Estimates, from a fitted model

Each compound, then its ML-estimated static dielectric constant
Hf3TiO8: 26.1
CsBaCu2BrF6: 8.0
Sr6Tb2Ti4O17: 62
Sr4SmIn3O10: 18.4
CaSiPbO5 [No. 15]: 21.2
HoBrO: 12.8
PbSn0.66Ti0.34O3: 486
Na6O9SrV2 [No. 2]: 8.2
Cs8Na2CaP4O16: 8.5
SrHf0.36Ti0.64O3: 95
SrRu(GeO3)3: 8.8
TiVCoO6: 17.2
La2CaSnO6 [P21/c]: 19.8
aluminum monosulfide: 8.7
K6H5N2BrO2: 6.5
AgRuMoWO8: 16.0